Machine-learning estimates, not calculations

formula & theory & remark & work of separation [J/m²] \\
\hline
HfMo$_2$(111) covered by ZrRh$_3$(111) & surrogate r2SCAN+rVV10 & - & 5.41 \\
Cr$_2$AlC(10$\bar{1}$0) covered by AuSn(10$\bar{1}$0) & surrogate r2SCAN+rVV10 & - & 1.52 \\
FeGa$_3$(001) covered by IrO$_2$(110) & surrogate r2SCAN+rVV10 & this method failed a lab check: work of separation & 2.76 \\
Co$_2$MnAl(111) covered by PdSi(101) & surrogate r2SCAN+rVV10 & - & 3.82 \\
Cmcm YGe(010) on P63mc MgTe(10-10) & surrogate r2SCAN+rVV10 & this method failed a lab check: work of separation & 0.91 \\
Y$_3$TaO$_7$(010) covered by Bi$_2$GeO$_5$(100) & surrogate r2SCAN+rVV10 & - & 1.62 \\
AlGaAs$_2$(001) [zincblende (100)] covered by ScAs(100) & surrogate r2SCAN+rVV10 & this method failed a lab check: work of separation & 1.35 \\
CaGeN$_2$(110) covered by Ca$_2$Si(001) & surrogate r2SCAN+rVV10 & - & 1.43 \\
Se(10$\bar{1}$0) covered by BaS$_3$(101) & surrogate r2SCAN+rVV10 & - & 0.33 \\
Fm-3m Rh(100) on I-42d SiO2(001) & surrogate r2SCAN+rVV10 & this method failed a lab check: work of separation & 2.02 \\
Pm-3m YbIn(111) on Pnma CaSc2O4(001) & surrogate r2SCAN+rVV10 & this method failed a lab check: work of separation & 1.29 \\
LaNi$_2$(111) covered by CoSn(0001) & surrogate r2SCAN+rVV10 & - & 3.38 \\
Pb$_2$OClF(010) covered by cubic CuI(110) & surrogate r2SCAN+rVV10 & - & 0.21 \\
CoS$_2$(100) covered by PtIn$_2$(111) & surrogate r2SCAN+rVV10 & - & 1.01 \\
Fm-3m NiSi2(111) on Pnma SrCaGe(100) & surrogate r2SCAN+rVV10 & this method failed a lab check: work of separation & 1.21 \\
orthorhombic CsPbBr$_3$(010) covered by BaNbO$_3$(100) & surrogate r2SCAN+rVV10 & this method failed a lab check: work of separation & 1.11 \\
Co$_2$MnSi(111) covered by β-W(111) & surrogate r2SCAN+rVV10 & - & 6.25 \\
Ca(100) covered by Ni$_3$Sn$_4$(20$\bar{1}$) & surrogate r2SCAN+rVV10 & - & 2.15 \\
P4/mmm FePt(101) on Pm-3n V3Ge(100) & surrogate r2SCAN+rVV10 & - & 4.22 \\
LaRh$_2$(111) covered by Pd$_2$Si(11$\bar{2}$1) & surrogate r2SCAN+rVV10 & - & 3 \\
LaPb$_3$(100) covered by Ti$_6$Ge$_5$(110) & surrogate r2SCAN+rVV10 & - & 1.82 \\
ZnSiN$_2$(010) covered by ZrS$_3$(001) & surrogate r2SCAN+rVV10 & - & 0.38 \\
Ba$_2$ZnN$_2$(101) covered by HfTe$_2$(0001) & surrogate r2SCAN+rVV10 & this method failed a lab check: work of separation & 0.55 \\
Cr(110) in contact with Mo$_2$C(101) (ζ-Fe2N type) & surrogate r2SCAN+rVV10 & this method has passed no lab check, and failed one on pairs that react & 4.04 \\
SrZrN$_2$(10$\bar{1}$4) covered by Rb$_2$SnCl$_6$(100) & surrogate r2SCAN+rVV10 & - & 0.37 \\
BeP$_2$(11$\bar{1}$) covered by Ho(0001) & surrogate r2SCAN+rVV10 & this method failed a lab check: work of separation & 2.54 \\
P63/mmc AuSn(0001) on P-3m1 CaZn2As2(10-11) & surrogate r2SCAN+rVV10 & this method failed a lab check: work of separation & 1.33 \\
P(010) covered by AuSn$_4$(010) & surrogate r2SCAN+rVV10 & this method failed a lab check: work of separation & 0.41 \\
ZrTe$_5$(010) covered by VNi$_3$(101) & surrogate r2SCAN+rVV10 & - & 2.2 \\
BaHBr(001) covered by ZrMo$_2$(111) & surrogate r2SCAN+rVV10 & this method failed a lab check: work of separation & 0.84 \\
CsCuO(110) covered by CdTe(110) & surrogate r2SCAN+rVV10 & - & 0.25 \\
LaNi$_2$(100) covered by Ag(111) & surrogate r2SCAN+rVV10 & - & 2.21 \\